monoclinic BiNi$_{12}$CoCr$_2$ [Pm] was studied in ML-DFT (r2SCAN), where its ρ$_{0λ}$ along the best axis equals 13.9 ×10⁻¹⁶ Ω m².